- yttrium polyphosphate in Pm, No. 6: ML-r2SCAN+U (remark: without LO-TO splitting) highest zone-center phonon 1336 cm⁻¹
- B1 Be2 in Fd-3m, No. 227: ML-r2SCAN meta-GGA predicted band gap 0.00 eV
- O7 Pr3 Sb1 in Cmcm, No. 63, (100) surface plane: ML-r2SCAN meta-GGA surface energy 1.37 J/m²
- ScMo on a HfO2 substrate: ML-r2SCAN meta-GGA (remark: a learned potential made the glass) unrelaxed work of separation 3.71 J/m²
- hexagonal WC (10-10)/cubic LiCl (100) junction: ML-r2SCAN+rVV10 (remark: this method failed a lab check) work of separation 0.33 J/m²
- junction between In0.6875Ga0.3125As0.4375P0.5625 and GaAs on a (110) AlSb substrate: ML-HSE06+SOC (remark: this method failed a lab check) electron barrier from the first layer into the second -0.13 eV
- strontium metaniobate in Pbam, No. 55, (100) surface plane: ML-r2SCAN+rVV10 ionization energy 6.52 eV
- tetragonal SrTiN2 (001)/SiO2 (100) (P41212): ML-r2SCAN+rVV10 with HSE06 band edges valence offset (film less substrate) 3.32 eV
- junction between La0.5Y0.5ScO3 and Sr0.5Pb0.5TiO3 on a (001) La0.5Y0.5ScO3 substrate: an ML model of a dielectric-dependent hybrid+SOC (remark: this method failed a lab check) electron barrier from the first layer into the second -2.69 eV
- P-43m Cu3VSe4(110) on Pm-3m KTaO3(110), fit 2: ML-r2SCAN+rVV10 (remark: this method failed a lab check) work of separation 0.80 J/m²
- Au2 Hf3 Mo1 in P-3m1, No. 164, (10-10) surface plane: ML-r2SCAN meta-GGA work function 3.96 eV
- Te in P3121, interstitial Mg: an ML model of the study of a defect (r2SCAN+rVV10, against HSE06's band edges) (remark: further charges may be stable) defect's formation energy in mid-gap, under the growth that favours it 1.73 eV
- Ga1 O7 Sr1 Y1 Zn3 in P63mc, No. 186, (11-20) surface plane: ML-r2SCAN meta-GGA surface energy 1.11 J/m²
- Ni (001) bonded to fluorite-type BaF2 (110): ML-r2SCAN+rVV10 with HSE06 band edges electron barrier 3.48 eV
- a-La38Al2O60: ML-r2SCAN meta-GGA (remark: a learned potential made the glass) static dielectric constant 26.1
- crystalline Ru3Zr on an Al2O3 substrate: ML-r2SCAN meta-GGA (remark: a learned potential made the glass) unrelaxed work of separation 3.02 J/m²